A fitted model's guesses.

tetragonal La$_{2}$Ni$_{3}$RuSi$_{4}$ (space group No. 115) by ML-DFT-r2SCAN -> S-wave velocity V$_{S}$ 3.41 km s⁻¹
BaCa2La3Ce3O2 (space group Amm2) by ML-r2SCAN+rVV10 -> S-wave velocity V$_{S}$ 1.98 km s⁻¹
Ba2F2SbAs (space group P-6m2) by ML-r2SCAN+rVV10 -> S-wave velocity V$_{S}$ 2.09 km s⁻¹
Li2Pt2H5 (space group Imma) by ML-DFT-r2SCAN -> S-wave velocity V$_{S}$ 1.93 km s⁻¹
tetragonal Pd$_{7}$MgBi$_{2}$ (space group No. 139) by ML-DFT-r2SCAN -> S-wave velocity V$_{S}$ 1.85 km s⁻¹
La4Y2V3Ga12Ni9 (space group C2) by ML-DFT-r2SCAN -> S-wave velocity V$_{S}$ 2.75 km s⁻¹
trigonal Bi$_{4}$PbTe$_{7}$ (space group No. 164) by ML-r2SCAN+rVV10 -> S-wave velocity V$_{S}$ 1.58 km s⁻¹
Na4Al3Hf3O12F (space group P-43n) by ML-DFT-r2SCAN -> S-wave velocity V$_{S}$ 2.82 km s⁻¹
tetragonal TiIrPdAl (space group No. 119) by ML-DFT-r2SCAN -> S-wave velocity V$_{S}$ 2.81 km s⁻¹
Ca10Ga10Cu3Ir2 (space group P2/m) by ML-DFT-r2SCAN -> S-wave velocity V$_{S}$ 2.45 km s⁻¹
trigonal CaZn$_{3}$O$_{4}$ (space group No. 156) by ML-DFT-r2SCAN -> S-wave velocity V$_{S}$ 2.41 km s⁻¹
orthorhombic Sc$_{2}$Cu (space group No. 62) by ML-DFT-r2SCAN -> S-wave velocity V$_{S}$ 2.73 km s⁻¹